Estimated by a model fitted to DFT

ML-r2SCAN+rVV10 gives Ar(111) (Fm-3m) grown on LiC(101) (Immm) a work of separation of 0.14 J/m².

ML-r2SCAN+rVV10 predicts that Ti2AlN(0001) (P63/mmc) grown on HfTe5(010) (Cmcm) has a work of separation of 2.19 J/m².